Calculated results with some random noise added

Q: What does approximate HSE06 give for substitutional Be on the Al sublattice next to interstitial H in zinc-blende AlAs (remark: Be_Al–H_i(-2) is lower with its parts further apart)?
A: The 0/-2 thermodynamic level below the CBM is 0.3 eV.